Predictions of a model fitted to DFT for real and hypothetical materials (not simulated directly)

Within ML-r²SCAN+U, AlNi2Sb3P5O22 (C2) (at 300 K) is found to have a lattice thermal diffusivity (D_lat) of 0.74 mm²/s.
SrAu2GeSeS3 (P1) (at 300 K) was studied in ML-r²SCAN+rVV10, where its lattice thermal diffusivity (D_lat) equals 0.54 mm²/s.
MnLi2S2 (P-3m1) (at a temperature of 300 K) was studied in ML-r²SCAN+U, where its lattice thermal diffusivity (D_lat) equals 1.55 mm²/s.
Hf2N2Se (P-3m1) (at 300 K) was studied in ML-DFT-r2SCAN, where its lattice thermal diffusivity (D_lat) equals 6.8 mm²/s.
Within ML-r²SCAN+rVV10, Ag2In2Te3O (P-1) (at 300 K) is found to have a lattice thermal diffusivity (D_lat) of 0.46 mm²/s.
V2ZnCu2S5 (Cm) (at a temperature of 300 K) was studied in ML-DFT-r2SCAN, where its lattice thermal diffusivity (D_lat) equals 2.65 mm²/s.
GePTe (Pnna) (at a temperature of 300 K) was studied in ML-r²SCAN+rVV10, where its lattice thermal diffusivity (D_lat) equals 2.28 mm²/s.
Within ML-r²SCAN+rVV10, CeBaP2 (R-3m) (at a temperature of 300 K) is found to have a lattice thermal diffusivity (D_lat) of 5.7 mm²/s.
ScSrSi4N7 (P63mc) (at a temperature of 300 K) was studied in ML-DFT-r2SCAN, where its lattice thermal diffusivity (D_lat) equals 5.3 mm²/s.
Within ML-DFT-r2SCAN, TaScY2O7 (Imma) (at a temperature of 300 K) is found to have a lattice thermal diffusivity (D_lat) of 0.77 mm²/s.
Within ML-DFT-r2SCAN, HfZn2SiWO8 (Fddd) (at a temperature of 300 K) is found to have a lattice thermal diffusivity (D_lat) of 1.24 mm²/s.
Within ML-r²SCAN+rVV10, KMgSb (P4/nmm) (at 300 K) is found to have a lattice thermal diffusivity (D_lat) of 3.18 mm²/s.
Cd7BeTe8 (F-43m) (at a temperature of 300 K) was studied in ML-r²SCAN+rVV10, where its lattice thermal diffusivity (D_lat) equals 2.97 mm²/s.
Within ML-r²SCAN+U, NiPb3O4 (R-3) (at a temperature of 300 K) is found to have a lattice thermal diffusivity (D_lat) of 1.19 mm²/s.
Cd7Ga7FeP8S8 (P-1) (at 300 K) was studied in ML-r²SCAN+rVV10, where its lattice thermal diffusivity (D_lat) equals 3.72 mm²/s.
GaZnGeN3 (P312) (at a temperature of 300 K) was studied in ML-DFT-r2SCAN, where its lattice thermal diffusivity (D_lat) equals 23.8 mm²/s.
TlZn(CO3)F (P-6c2) (at 300 K) was studied in ML-DFT-r2SCAN, where its lattice thermal diffusivity (D_lat) equals 0.43 mm²/s.
ZnMg9Ge3S16 (Fd-3m) (at a temperature of 300 K) was studied in ML-DFT-r2SCAN, where its lattice thermal diffusivity (D_lat) equals 2.26 mm²/s.
Within ML-DFT-r2SCAN, Rh4La4Se4S3O21 (C2) (at a temperature of 300 K) is found to have a lattice thermal diffusivity (D_lat) of 0.81 mm²/s.
Within ML-r²SCAN+U, TiNiRu2O6 (P21/c) (at a temperature of 300 K) is found to have a lattice thermal diffusivity (D_lat) of 2.52 mm²/s.
IrBiScCs5O7 (Pmmn) (at a temperature of 300 K) was studied in ML-DFT-r2SCAN, where its lattice thermal diffusivity (D_lat) equals 0.70 mm²/s.
Hg6HfS8 (Fm-3m) (at 300 K) was studied in ML-DFT-r2SCAN, where its lattice thermal diffusivity (D_lat) equals 0.42 mm²/s.
TiGa3O6 (C2) (at a temperature of 300 K) was studied in ML-r²SCAN+U, where its lattice thermal diffusivity (D_lat) equals 2.51 mm²/s.
Pr2SnO4 (I-4) (at 300 K) was studied in ML-r²SCAN+U, where its lattice thermal diffusivity (D_lat) equals 1.40 mm²/s.
Within ML-r²SCAN+rVV10, Zn4MgS5 (R3m) (at a temperature of 300 K) is found to have a lattice thermal diffusivity (D_lat) of 10.7 mm²/s.
Within ML-DFT-r2SCAN, SnInO4 (P21/c) (at a temperature of 300 K) is found to have a lattice thermal diffusivity (D_lat) of 4.5 mm²/s.
MnAu2BaSeS3 (P21) (at a temperature of 300 K) was studied in ML-r²SCAN+rVV10, where its lattice thermal diffusivity (D_lat) equals 0.48 mm²/s.
Within ML-r²SCAN+U, Na14Mn2S9 (P-3) (at 300 K) is found to have a lattice thermal diffusivity (D_lat) of 1.09 mm²/s.
Within ML-DFT-r2SCAN, MgFrH3 (R-3m) (at a temperature of 300 K) is found to have a lattice thermal diffusivity (D_lat) of 3.19 mm²/s.
Y14Te13S8 (R-3) (at 300 K) was studied in ML-r²SCAN+rVV10, where its lattice thermal diffusivity (D_lat) equals 1.36 mm²/s.
Cs2SiCl6 (Fm-3m) (at a temperature of 300 K) was studied in ML-r²SCAN+rVV10, where its lattice thermal diffusivity (D_lat) equals 0.74 mm²/s.
Within ML-DFT-r2SCAN, RhTa2GdNa6O11 (P-1) (at a temperature of 300 K) is found to have a lattice thermal diffusivity (D_lat) of 1.02 mm²/s.